Estimated by a model fitted to DFT

| Crystal | Method | Work of separation W_sep [J/m2] |
|---|---|---|
| P-4m2 InGaAs2(001) [zincblende (100)] on F-43m InP(110) | ML-predicted r2SCAN+rVV10 | 0.79 |
| LaMg(110) (Pm-3m)/ScPd3(111) (Pm-3m) junction | ML-predicted r2SCAN+rVV10 | 2.78 |